Properties predicted by machine learning for possibly hypothetical materials (not first-principles results).

Calculations on GeSiS3 (No. 2) with ML-r2SCAN+rVV10 (remark: without LO-TO splitting) yield an ω_max(Γ) of 586 1/cm. Calculations on Rb2PtH4 (Imm2) with ML-r2SCAN meta-GGA (remark: without LO-TO splitting) yield an ω_max(Γ) of 2089 1/cm.